Surrogate-model predictions

crystal; symmetry; case; functional; result
LiTaO3; -; Mn_int [+1], rhombohedral; ML-predicted r2SCAN; long-range migration barrier 1.14 eV
bixbyite Sc2O3; -; O-site S with an adjacent O vacancy in charge state +2; surrogate r2SCAN; energy barrier for diffusion (excluding formation) 1.94 eV
InP; -; Zr_int, q = +2, zinc-blende; ML-estimated r2SCAN; activation energy for migration 1.46 eV
tetragonal ZrO2; -; Ni_Zr-V_Zr pair with charge +2; ML-r2SCAN; migration energy 2.99 eV
SiGe; F-43m; Cr_i [0], ordered zinc-blende; ML-predicted r2SCAN; migration barrier 0.82 eV
Cu2O; -; Pt in interstitial configuration carrying total charge 0, cuprite; surrogate r2SCAN; activation energy for migration 0.94 eV
SnO; P4/nmm; interstitially diffusing Be in the +2 charge state, tetragonal; ML-predicted r2SCAN; energy barrier for diffusion (excluding formation) 0.75 eV
CaF2; Fm-3m; mobile interstitial Ga in charge state +3, fluorite-type; ML-estimated r2SCAN; migration barrier 1.92 eV
InGaAs2; P-4m2; diffusing Cr interstitials in charge state +3, ordered zinc-blende; ML-predicted HSE06; long-range migration barrier 1.13 eV
4H-SiC; -; +2 state of diffusing O interstitials; ML-r2SCAN; long-range migration barrier 2.94 eV
GeO2; P3121; interstitial Cr diffusion, α-quartz, charge +1; estimated r2SCAN; migration barrier 0.29 eV
InGaZnO4; P2/m; B(i) [+1], ordered crystalline; ML-estimated HSE06; migration barrier 1.37 eV